Estimated by a model fitted to DFT

I4/mcm Ta2Ni(110) on P3121 AlPO4(0001); ML-estimated r2SCAN+rVV10 (remark: this method failed a lab check: work of separation); W_sep 2.85 J/m^2
cubic CaSe(100) on top of cubic LiCl(100); ML-estimated r2SCAN+rVV10; W_sep 0.28 J/m^2
Pm-3m ErMg(111) on P63/mmc K3Bi(0001); ML-estimated r2SCAN+rVV10 (remark: this method failed a lab check: work of separation); W_sep 0.77 J/m^2
Li(110) deposited on orthorhombic perovskite-structured YAlO3(001); ML-estimated r2SCAN+rVV10 (remark: this method failed a lab check: a work of adhesion's change between two substrates); W_sep 1.35 J/m^2
hexagonal Zn(0001) on top of monoclinic Pt5Se4(001); ML-estimated r2SCAN+rVV10; W_sep 1.25 J/m^2
hexagonal ZnO(11-20) on top of loellingite FeAs2(010); ML-estimated r2SCAN+rVV10; W_sep 1.08 J/m^2
cubic LaH2(111) on top of orthorhombic MoP2(111); ML-estimated r2SCAN+rVV10; W_sep 2.23 J/m^2
cubic Si(100) on top of cubic Li2S(110); ML-estimated r2SCAN+rVV10; W_sep 1.06 J/m^2
orthorhombic YGe(010) on top of orthorhombic ZrGe2(021); ML-estimated r2SCAN+rVV10; W_sep 2.04 J/m^2
cubic YPd3(100) on top of tetragonal Ni2B(101); ML-estimated r2SCAN+rVV10; W_sep 3.6 J/m^2
rhombohedral Ti5Al2C3(0001) on top of trigonal Ti6O(0001); ML-estimated r2SCAN+rVV10; W_sep 4.54 J/m^2
rhombohedral Ni3S2(10-11) on top of c-BN(100); ML-estimated r2SCAN+rVV10 (remark: this method failed a lab check: work of separation); W_sep 1.3 J/m^2
I4/mmm TaNi2(112) on Pm-3m KMgF3(100); ML-estimated r2SCAN+rVV10 (remark: this method failed a lab check: work of separation); W_sep 0.95 J/m^2
Be(0001) on B-ended Ta2B(001) (CuAl2 structure); ML-estimated r2SCAN+rVV10 (remark: this method has passed no lab check, and failed one on pairs that react); W_sep 3.86 J/m^2
chalcopyrite MgGeAs2(110) on top of tetragonal BaTiO3(110); ML-estimated r2SCAN+rVV10; W_sep 1.24 J/m^2
hexagonal TiB2(10-12) on top of hexagonal Ru2B3(10-10); ML-estimated r2SCAN+rVV10; W_sep 4.89 J/m^2
fcc Pb(100) on top of bcc V(100); ML-estimated r2SCAN+rVV10; W_sep 2.16 J/m^2
cubic HfO2(110) on top of chalcopyrite CuBS2(101); ML-estimated r2SCAN+rVV10; W_sep 0.96 J/m^2
Fm-3m Ir(111) on P42/nmc HfO2(101); ML-estimated r2SCAN+rVV10 (remark: this method failed a lab check: work of separation); W_sep 1.57 J/m^2
fcc Ac(111) on top of wurtz-stannite Cu2CdSiS4(110); ML-estimated r2SCAN+rVV10 (remark: this method failed a lab check: work of separation); W_sep 1.38 J/m^2
cubic LuRh2(110) on top of NaTl-type LiGa(100); ML-estimated r2SCAN+rVV10; W_sep 3.1 J/m^2
cubic YSe(100) on top of orthorhombic Ba2ZnAs2(110); ML-estimated r2SCAN+rVV10 (remark: this method failed a lab check: work of separation); W_sep 0.48 J/m^2
Fm-3m YP(100) on Pm-3m MgPd(110); ML-estimated r2SCAN+rVV10; W_sep 1.45 J/m^2
orthorhombic CrB(111) on top of monoclinic HgCdO2(100); ML-estimated r2SCAN+rVV10 (remark: this method failed a lab check: work of separation); W_sep 1.77 J/m^2
P-3m1 PtTe2(0001) on Pnnm CuSe2(001); ML-estimated r2SCAN+rVV10; W_sep 0.41 J/m^2
I41/amd Sn(110) on Pnma IrSi(011); ML-estimated r2SCAN+rVV10; W_sep 1.85 J/m^2
orthorhombic Nb3B4(001) on top of cubic SrO(100); ML-estimated r2SCAN+rVV10 (remark: this method failed a lab check: work of separation); W_sep 0.92 J/m^2
tetragonal Ta2Ni(110) on top of cubic CuI(111)A; ML-estimated r2SCAN+rVV10 (remark: this method failed a lab check: work of separation); W_sep 2.22 J/m^2
Pm-3m FeCo(110) on C2/m Lu2Si2O7(110); ML-estimated r2SCAN+rVV10 (remark: this method failed a lab check: work of separation); W_sep 1.13 J/m^2
Pd(111) deposited on Si-terminated caesium chloride-structured RuSi(111); ML-estimated r2SCAN+rVV10 (remark: this method has passed no lab check, and failed one on pairs that react); W_sep 4.29 J/m^2
cubic TaIr3(110) on top of fcc Rh(100); ML-estimated r2SCAN+rVV10; W_sep 5.68 J/m^2
cubic CsPbF3(100) on top of cubic Si(111); ML-estimated r2SCAN+rVV10; W_sep 1.15 J/m^2